ML-r2SCAN predicts that TiGeNOF₉ [P2₁2₁2₁] has a stiffness matrix element C12 of 7 GPa. ML-r2SCAN predicts that LaHf₂Si₂Mo₃WC₄ [P6̄m2] has a stiffness matrix element C12 of 137 GPa. ML-r2SCAN predicts that Zr2MnZn [P4/mmm] has a stiffness matrix element C12 of 64 GPa. ML-r2SCAN predicts that Sc₆Ge₂NiN [Fm3̄m] has a stiffness matrix element C12 of 55 GPa. ML-r2SCAN+rVV10 predicts that BaH₄Pa₂O₄ [P2₁/c] has a stiffness matrix element C12 of 55 GPa. ML-r2SCAN gives Mg₁₀Fe₂Y [Cmcm] a stiffness matrix element C12 of 26 GPa. ML-r2SCAN predicts that CdF [F4̄3m] has a stiffness matrix element C12 of 55 GPa. ML-r2SCAN+U gives Ca2Ni7F18 [P-1] a stiffness matrix element C12 of 56 GPa. ML-r2SCAN gives Ca₂Ni₂As₄IrPd [Imm2] a stiffness matrix element C12 of 67 GPa. ML-r2SCAN predicts that Zr₄C₂PdS [P1̄] has a stiffness matrix element C12 of 104 GPa. ML-r2SCAN gives Sc₄SiAsTe₂ [P2/m] a stiffness matrix element C12 of 39 GPa. ML-r2SCAN predicts that PdPtZnIn [F-43m] has a stiffness matrix element C12 of 163 GPa. ML-r2SCAN gives Al₅Au₃Y₂ [Cmc2₁] a stiffness matrix element C12 of 70 GPa. ML-r2SCAN gives NdRu2Ga2 [I4/mmm] a stiffness matrix element C12 of 111 GPa. ML-r2SCAN predicts that Sr5Ga2Bi [I4/mcm] has a stiffness matrix element C12 of 17 GPa. ML-r2SCAN gives Au₆Pt₄RuGa₂Y₃ [P2₁] a stiffness matrix element C12 of 117 GPa. ML-r2SCAN+U predicts that CuBaLiF₆ [P312] has a stiffness matrix element C12 of 47 GPa. ML-r2SCAN predicts that Nb₇Mg₃Si₂ [I4/mmm] has a stiffness matrix element C12 of 92 GPa. ML-r2SCAN gives PCoNi₆ [Amm2] a stiffness matrix element C12 of 164 GPa. ML-r2SCAN predicts that ZnV₄C₂P [P6̄m2] has a stiffness matrix element C12 of 99 GPa. ML-r2SCAN gives In₄CoCr [Pmma] a stiffness matrix element C12 of 48 GPa. ML-r2SCAN gives LaCu₁₀Ge₅Ir [I4mm] a stiffness matrix element C12 of 88 GPa. ML-r2SCAN gives YScRh [P-62m] a stiffness matrix element C12 of 84 GPa. ML-r2SCAN gives Cs3K4TePO17 [P-1] a stiffness matrix element C12 of 19 GPa.